Wherever a method is named below, the value is a machine-learned estimate of what it would give, not a calculation or measurement. Some random noise has been added.

Going by estimated r2SCAN, the relaxed film-substrate work of separation for Ga(010) in contact with rock salt-type VN(110) across an interface containing B at a coverage of 1 ML (remark: not checked against measurements) should be about 1.59 J/m2.
For B on the Si sublattice sitting between the YB12 (relaxed from COD 2310102) film and the Si(110) surface (remark: an idealized interface), estimated r2SCAN gives the solute segregation energy (energy with the dopant at its preferred interface site less that with it in the semiconductor) as about -0.4 eV.
Question: For the Al interstitial and Na on the Ge sublattice side by side in germanium, what is the binding energy (separated minus paired, all defects neutral) in estimated HSE06? Answer: 4.1 eV.
The value we adopt for the estimated r2SCAN segregation energy (negative when the best interface site is more stable than a site inside the semiconductor) of the Co interstitial located at the Ge(001)/Au2Ga boundary (remark: an idealized interface) is -1.4 eV.
Our estimated r2SCAN estimate of the segregation energy for an interstitial Cr atom at the Si(001) face beneath a layer of Hf3Ge2 (U3Si2 type) (remark: an idealized interface) is -1.9 eV.
In the estimated HSE06 description of Al on the Ga sublattice in the first coordination shell of W on the Ga sublattice in β-Ga2O3, the pairing energy (isolated neutral defects minus neutral pair, positive if bound) is 0.4 eV.
The estimated HSE06 result for the pair binding energy (neutral charge states, negative if unbound) of the first-neighbour pair formed by a substitutional Br atom and one H atom in an interstitial position in Si is 1.4 eV.
The predicted dopant segregation energy (positive if the dopant prefers the semiconductor interior to every interface site) for a single Mg atom replacing Si at an interface site in the NbCr2/Si(111) stack (remark: an idealized interface), using estimated r2SCAN, is -2.65 eV.
Here the relaxed work of separation (impurity left on the energetically preferred surface) for the In(101)/orthorhombic perovskite-type LaGaO3(120) boundary decorated with 8.8e14 atoms/cm² of Al (remark: not checked against measurements) is given by estimated r2SCAN as 0.83 J/m².
Next is the 1NN complex of Se at a site normally held by Si with an interstitial Pd atom in SiGe, where estimated HSE06 puts the pair binding energy (energy of the isolated neutral defects minus that of the neutral pair) at 0.79 eV.
For a system consisting of the nearest-neighbour pair of substitutional Br on the Si site and the C_Ge substitutional defect in SiGe, ordered as zinc blende (the real alloy is random), the estimated HSE06 pair binding strength (energy by which the neutral pair lies below its separate neutral constituents) is 1.5 eV.
Q: What is the estimated HSE06 interstitial-to-cluster binding energy for the vacancy-centred Ga2V cluster in silicon after capturing an interstitial Al atom (remark: all defects neutral)? A: 4.38 eV.
This section concerns the Sn_Si substitutional defect at the interface between HfGe and SiGe(001) (remark: an idealized interface), whose segregation energy (final minus initial energy as the dopant leaves the semiconductor interior for the best interface site) in estimated r2SCAN is 0.4 eV.
[estimated r2SCAN+rVV10] The relaxed separation work (lower of the values for leaving the impurity on the film or on the substrate) for the interface between Pt(111) and ZnO(11-20) (wurtzite structure) containing 9.2e14 O atoms per square centimetre (remark: this method failed a lab check: a work of adhesion's change between two substrates) is 1.1 J/m².
The table lists the estimated r2SCAN+rVV10 relaxed work of adhesion for the Mo(110)/β-gallia-type Ga2O3(100) boundary decorated with 10.0 Mg atoms per square nanometre (remark: this method failed a lab check: a work of adhesion's change between two substrates) as 1.8 J/m².
For the bulk-to-interface transfer energy (dopant energy at the best interface site minus that in the semiconductor) of interstitial Cu at the interface that Si(110) forms with ErBi (remark: an idealized interface), estimated r2SCAN yields -1.7 eV.
System: one F atom in an interstitial position next to the Na interstitial in litharge-type SnO; functional: estimated HSE06; pair binding energy (neutral charge states, negative if unbound): about 1.08 eV.
